Estimated by a model fitted to DFT

Within estimated r2SCAN+rVV10, P-43m Cu3TaSe4(100) on P-4m2 Si3Ge(110) [diamond structure (100)] is found to have a work of separation of 1.04 J/m². I4/mmm TaNi2(001) on Ccce AuSn4(010) was studied in estimated r2SCAN+rVV10, where its work of separation equals 2.58 J/m². Within estimated r2SCAN+rVV10, I-42m V3S(101) on C2/m Ta2Te3(20-1) is found to have a work of separation of 1.24 J/m². Within estimated r2SCAN+rVV10, a PrH₂(111) [Fm3̄m]/PdTe(101̄0) [P6₃/mmc] stack is found to have a work of separation of 1.37 J/m².